Rough figures, taken from calculations and perturbed at random

theta-Al2O3 (C2/m), F_O-V_Al complex; approximate HSE06; binding energy (positive if they attract) (F_O(+1) + v_Al(-2) → F_O–v_Al(-1)) 2.01 eV
wurtzite GaN (P63mc), complex of As substituting for N and S replacing a N atom; approximate HSE06; binding energy (positive if they attract) (As_N(0) + S_N(+1) → As_N–S_N(+1)) 0.26 eV
4H-SiC, N interstitial directly beside C occupying one Si site; approximate HSE06 (remark: C_Si–N_i(+2) can rearrange into a lower defect; the host may rearrange around C_Si–N_i(+2); C_Si–N_i can rearrange into a lower defect; N_i can rearrange into a lower defect); binding energy (positive if they attract) (C_Si(0) + N_i(+2) → C_Si–N_i(+2)) 3.38 eV
monoclinic ZrO2, substitutional Mg on the Zr sublattice paired with Ti replacing a Zr atom; approximate HSE06; binding energy of the neutral pair 0.29 eV
α-quartz SiO2, Mg_Si-S_O complex; approximate HSE06 (remark: Mg_Si–S_O(+3) has rearranged away from the named sites; Mg_Si–S_O(+3) may not be converged; the host may rearrange around Mg_Si–S_O(+3); the host may rearrange around Mg_Si(+1); a lower state of Mg_Si(+1) may be missing; S_O(+2) may not be converged; the host may rearrange around S_O(+2)); fixed-charge binding energy for Mg_Si(+1) + S_O(+2) → Mg_Si–S_O(+3) 6.94 eV
diamond cubic Si (Fd-3m), B replacing a Si atom paired with a Co atom at an interstitial site; approximate HSE06; stabilization energy of the pair in B_Si(-1) + Co_i(+1) → B_Si–Co_i(0) 0.67 eV
rutile SnO2, V_O-V_Sn complex; approximate HSE06 (remark: v_O–v_Sn can rearrange into a lower defect; v_Sn can rearrange into a lower defect); binding energy (positive if they attract) (v_O(+1) + v_Sn(-3) → v_O–v_Sn(-2)) 4.54 eV
cubic Sc2O3 (Ia-3), Zr in place of one Sc atom next to an extra, interstitial H atom; approximate HSE06; binding energy of the pair in charge state 0 0.82 eV
monoclinic Ga2O3, C on O's site next to Sn on Ga's site; approximate HSE06; binding energy (positive if they attract) (C_O(-2) + Sn_Ga(+1) → C_O–Sn_Ga(-1)) 1.66 eV